Approximate values: calculated results with some random noise added.

Within approximate HSE06, the (+2/+1) CTL above the VBM for a complex of a fluorine-on-oxygen substitution and a lanthanum-on-zirconium substitution in monoclinic ZrO₂ (remark: the host may rearrange around F_O–La_Zr(+2)) comes to about 0.8 eV.
With exchange and correlation described by approximate HSE06, the (0/-2) CTL above the VBM for a complex of a lanthanum-on-zirconium substitution and a lanthanum-on-zirconium substitution in ordered Hf₀.₅Zr₀.₅O₂ (Pc, atomically ordered alloy) (remark: La_Zr–La_Zr(0) has rearranged away from the named sites; the host may rearrange around La_Zr–La_Zr(0)) is about 1.2 eV.
The approximate PBE0 data give the (-2/-4) CTL above the VBM for a hafnium-site vacancy in HfSiO₄ (I4₁/amd) (remark: v_Hf(-4) may not be converged) as 2.77 eV.
For a complex of an iron-on-gallium substitution and a tin-on-gallium substitution in beta-Ga₂O₃, the (+1/0) CTL above the VBM at the approximate PBE0 level of theory is about 3.66 eV.
Property: (+1/0) CTL above the VBM; system: a complex of an indium-on-tin substitution and an antimony-on-tin substitution in rutile SnO₂ (P4₂/mnm); approximate HSE06 value: about -0.16 eV.
This section concerns a complex of an arsenic-on-silicon substitution and an oxygen-site vacancy in quartz (SiO₂) (P3₂21) (remark: the host may rearrange around As_Si–v_O(+1)), whose (+1/0) CTL above the VBM in approximate r2SCAN is about 3.89 eV.
Evaluating the (+3/+2) CTL above the VBM for a complex of antisite carbon on the silicon sublattice and nitrogen in an interstitial position in 4H-SiC (remark: the host may rearrange around C_Si–N_i(+3); C_Si–N_i(+2) can rearrange into a lower defect; the host may rearrange around C_Si–N_i(+2); C_Si–N_i can rearrange into a lower defect) with approximate r2SCAN gives -0.11 eV.
Checked the approximate PBE0 (+1/0) CTL above the VBM for a complex of a carbon-on-oxygen substitution and a silicon-on-gallium substitution in beta-Ga₂O₃ (C2/m) and got 3.9 eV.
With exchange and correlation described by approximate r2SCAN, the (-1/-2) CTL above the VBM for B on Ga's site next to Li on Ga's site in wurtzite GaN (P63mc) is 1.08 eV.
The approximate r2SCAN value of the (+1/0) CTL above the VBM for a complex of substitutional gold and manganese in an interstitial position in Si is about -0.29 eV.
With exchange and correlation described by approximate r2SCAN, the (+2/+1) CTL above the VBM for Be on Ga's site next to N on O's site in β-Ga2O3 (C2/m) (remark: Be_Ga–N_O(+2) has rearranged away from the named sites; the host may rearrange around Be_Ga–N_O(+2); Be_Ga–N_O(+1) is lower with its parts further apart) is 0.91 eV.
The short answer is that the approximate HSE06 (0/-2) CTL above the VBM for an arsenic–gallium divacancy in GaAs is about 1.13 eV.
With exchange and correlation described by approximate r2SCAN, the (0/-1) CTL above the VBM for a complex of a boron-on-gallium substitution and a zinc-on-gallium substitution in GaN is 0.0 eV.
When a complex of substitutional magnesium and substitutional tin in C (Fd-3m) is treated with approximate r2SCAN, the (+1/0) CTL above the VBM is about 1.0 eV.
